Surrogate-model predictions

We ran surrogate HSE06 on a pair made of substitutional hafnium on the boron site and substitutional phosphorus on the nitrogen site (Hf_B–P_N) in c-boron nitride (remark: shallow levels aren't counted) and found that its (2+/+) defect level above the top of the valence band is 0.22 eV.
We ran ML-predicted HSE06 on a pair made of substitutional arsenic on the hafnium site and substitutional titanium on the hafnium site (As_Hf–Ti_Hf) in HfO₂ (hafnium oxide) (Pca2₁) (remark: shallow levels aren't counted) and found that its (3+/2+) defect level above the top of the valence band is 0.37 eV.
When Ga on As's site next to La on Ga's site in zinc-blende GaAs (F-43m) is calculated with estimated HSE06 (remark: shallow levels aren't counted), the (0/-) defect level below the bottom of the conduction band is 0.68 eV.
When Ni on Al's site next to O on Al's site in α-Al2O3 (R-3c) is calculated with estimated HSE06, the binding energy E_b (positive if bound) for Ni_Al⁻ + O_Al⁻ → (Ni_Al–O_Al)²⁻ is 0.72 eV.
When a pair made of substitutional calcium on the magnesium site and substitutional scandium on the magnesium site (Ca_Mg–Sc_Mg) in MgO (magnesium oxide) is calculated with ML-predicted HSE06 (remark: shallow levels aren't counted), the (0/-) defect level above the top of the valence band is 6.46 eV.
When a pair made of substitutional sulfur and oxygen in an interstitial position (S_C–Oᵢ) in C (carbon) (Fd3̄m) is calculated with surrogate HSE06, the binding energy E_b (positive if bound) for S_C⁰ + Oᵢ⁰ → (S_C–Oᵢ)⁰ is 4.39 eV.
When La on Si's site next to Sb on Si's site in diamond cubic Si (Fd-3m) is calculated with ML-estimated HSE06, the binding energy E_b (positive if bound) for La_Si⁺ + Sb_Si⁺ → (La_Si–Sb_Si)²⁺ is 0.1 eV.
When a pair made of substitutional carbon and substitutional zinc (C_Ge–Zn_Ge) in Ge (germanium) is calculated with ML-HSE06, the binding energy E_b (positive if bound) for E_F at the CBM is 0.4 eV.
When a pair made of substitutional tungsten on the yttrium site and vanadium in an interstitial position in cubic yttrium oxide (Ia3̄) is calculated with surrogate HSE06, the binding energy E_b (positive if bound) for neutral defects is 1.53 eV.
When a pair made of substitutional aluminum on the silicon site and carbon in an interstitial position (Al_Si–Cᵢ) in α-quartz silica (P3₂21) is calculated with ML-estimated HSE06, the binding energy E_b (positive if bound) for Al_Si⁻ + Cᵢ²⁻ → (Al_Si–Cᵢ)³⁻ is -1.15 eV.
When Sn on In's site next to interstitial Li in zinc-blende InP (F-43m) is calculated with estimated HSE06, the binding energy E_b (positive if bound) for neutral defects is -0.3 eV.
We ran surrogate HSE06 on a pair made of substitutional strontium on the zirconium site and substitutional tantalum on the zirconium site (Sr_Zr–Ta_Zr) in baddeleyite (zirconia) and found that its binding energy E_b (positive if bound) for Sr_Zr⁰ + Ta_Zr⁺ → (Sr_Zr–Ta_Zr)⁺ is 0.13 eV.
We ran ML-HSE06 on migration of the lutetium interstitial in zinc-blende ZnS (q=+3) and found that its migration barrier is 1.37 eV.
When a pair made of substitutional iron on the copper site and substitutional hafnium on the copper site (Fe_Cu–Hf_Cu) in Cu₂O (cuprous oxide) (Pn3̄m) is calculated with ML-HSE06, the binding energy E_b (positive if bound) for E_F at the CBM is 0.39 eV.
When a pair made of substitutional indium on the lanthanum site and substitutional tungsten on the lanthanum site (In_La–W_La) in A-type lanthanum oxide is calculated with ML-estimated HSE06, the binding energy E_b (positive if bound) for In_La⁰ + W_La⁰ → (In_La–W_La)⁰ is 0.23 eV.
When a pair made of substitutional molybdenum on the aluminum site and substitutional molybdenum on the aluminum site (Mo_Al–Mo_Al) in AlAs (aluminum arsenide) is calculated with ML-predicted HSE06, the binding energy E_b (positive if bound) for E_F at the VBM is -0.89 eV.
When N on O's site next to interstitial Mn in rhombohedral LaAlO3 (R-3c) is calculated with estimated HSE06 (remark: shallow levels aren't counted), the (7+/6+) defect level above the top of the valence band is 0.53 eV.
When a pair made of substitutional gallium on the zinc site and substitutional tin on the zinc site (Ga_Zn–Sn_Zn) in ZnO (zinc oxide) is calculated with ML-predicted HSE06 (remark: shallow levels aren't counted), the (3+/2+) defect level above the top of the valence band is 1.96 eV.
We ran ML-estimated HSE06 on Ge on Si's site next to Li on Si's site in Si2N2O (Cmc21) (remark: shallow levels aren't counted) and found that its (0/-) defect level above the top of the valence band is 1.31 eV.
When a pair made of substitutional magnesium on the tin site and iron in an interstitial position (Mg_Sn–Feᵢ) in α-tin monoxide is calculated with surrogate HSE06, the binding energy E_b (positive if bound) for E_F at the CBM is 1.6 eV.
We ran ML-r2SCAN on migration of the tungsten interstitial in rutile titanium dioxide (q=+3) and found that its migration barrier is 1.89 eV.
When a pair made of substitutional magnesium on the beryllium site and chlorine in an interstitial position (Mg_Be–Clᵢ) in wurtzite beryllium oxide is calculated with ML-HSE06, the binding energy E_b (positive if bound) for Mg_Be²⁻ + Clᵢ⁻ → (Mg_Be–Clᵢ)³⁻ is 1.01 eV.
We ran ML-predicted HSE06 on a pair made of substitutional manganese on the gallium site and substitutional strontium on the gallium site (Mn_Ga–Sr_Ga) in GaN (gallium nitride) and found that its binding energy E_b (positive if bound) for Mn_Ga⁻ + Sr_Ga⁻ → (Mn_Ga–Sr_Ga)²⁻ is -0.4 eV.
When migration of the fluorine interstitial in bcc tantalum is calculated with ML-estimated r2SCAN, the migration barrier is 0.87 eV.
When interstitial Cl next to interstitial N in 4H-SiC (P63mc) is calculated with ML-predicted HSE06, the binding energy E_b (positive if bound) for Clᵢ⁺ + Nᵢ⁻ → (Clᵢ–Nᵢ)⁰ is 2.22 eV.
We ran surrogate HSE06 on Li on W's site next to Nb on W's site in 2H-WSe2 (P63/mmc) (remark: shallow levels aren't counted) and found that its (-/2-) defect level above the top of the valence band is 0.75 eV.
We ran estimated HSE06 on La on Hf's site next to a vacancy of Hf in HfZrO4 (Pc) (an ordered alloy) and found that its binding energy E_b (positive if bound) for neutral defects is 1.22 eV.
When diffusion of the Ba_Ga-V_Ga complex in GaSb (gallium antimonide) (q=-4) is calculated with surrogate r2SCAN, the migration barrier is 2.24 eV.
When Ag on Al's site next to interstitial Be in wurtzite AlN (P63mc) is calculated with estimated HSE06, the binding energy E_b (positive if bound) for Ag_Al²⁻ + Beᵢ²⁺ → (Ag_Al–Beᵢ)⁰ is 3.23 eV.
When diffusion of the S_O-V_O complex in bixbyite scandium oxide (q=-2) is calculated with surrogate HSE06, the migration barrier is 3.45 eV.
We ran estimated HSE06 on a pair made of substitutional hafnium on the tin site and substitutional lithium on the tin site (Hf_Sn–Li_Sn) in tetragonal rutile tin dioxide (remark: shallow levels aren't counted) and found that its (0/-) defect level above the top of the valence band is 0.93 eV.
We ran estimated HSE06 on a pair made of carbon in an interstitial position and lithium in an interstitial position (Cᵢ–Liᵢ) in monoclinic gallium oxide and found that its binding energy E_b (positive if bound) for Cᵢ⁰ + Liᵢ⁺ → (Cᵢ–Liᵢ)⁺ is 0.44 eV.